# Values estimated by a neural network for real and hypothetical materials (not first-principles results)

crystal, space group, functional, effective mass (holes) [m_e]
BeCu2SnGeS6, I-4, ML-r2SCAN+rVV10, 1.11
Mg16In4Te7P10, I4122, ML-r2SCAN+rVV10, 1.04
Na5PaO5, C2/m, ML-DFT (r2SCAN), 4.1
Sb2OS2 (antimony oxysulfide), C2/m, ML-r2SCAN+rVV10, 1.13
Tl3Y2ScS6, C2/m, ML-r2SCAN+rVV10, 0.35
Cs2KRbFe6Ag2Br24, R3, ML-r2SCAN+U+rVV10, 6.0
AgCuTiSe3, P2_1/m, ML-DFT (r2SCAN), 0.67
Li2ZrI6, R-3, ML-r2SCAN+rVV10, 1.07
Fr2MnBr4, P2_1/m, ML-r2SCAN+U+rVV10, 4.1
KSb2O4(PO4), C2/c, ML-DFT (r2SCAN), 7.4
RbSbP2, P-1, ML-r2SCAN+rVV10, 1.47
BiRuF7, Pnnm, ML-DFT (r2SCAN), 11.5
MnH10C8O12, P-1, ML-r2SCAN+U, 8.3
Ba2Cu2SiGeS8, R-3, ML-r2SCAN+rVV10, 2.84
NaLiSn2H6, R3, ML-r2SCAN+rVV10, 0.74
K2YGaBr6, R3, ML-r2SCAN+rVV10, 1.65
NaTl2AgBr6, P-1, ML-r2SCAN+U+rVV10, 1.40
BaSbO3, P2_1/c, ML-DFT (r2SCAN), 0.74
Mg2WMo5S8, P1, ML-r2SCAN+rVV10, 2.81
KCaLaCl6, P-31c, ML-r2SCAN+rVV10, 8.4
Na3Li2AgCl6, C2/m, ML-DFT (r2SCAN), 4.1
Sr2Zr3Ta4N12, Pm, ML-DFT (r2SCAN), 1.15
CeCuNP, P2_1, ML-DFT (r2SCAN), 1.48
AgHg2PaBr6, P-3m1, ML-r2SCAN+rVV10, 1.63
ThVO4Br, C2/m, ML-DFT (r2SCAN), 1.23
Ba2VN3, Cmcm, ML-DFT (r2SCAN), 1.24
CsSrTaS4, P2_1/m, ML-r2SCAN+rVV10, 1.55
FrLiZnTe2, I-4m2, ML-r2SCAN+rVV10, 0.84
SnGe2Se3, P3m1, ML-r2SCAN+rVV10, 0.249
Li6Zn3(YO3)4, P-1, ML-DFT (r2SCAN), 2.92
YAlNiSe4, Ama2, ML-r2SCAN+rVV10, 1.22
Sr9Mg2Pb11Se11S11, P2_1, ML-r2SCAN+rVV10, 0.52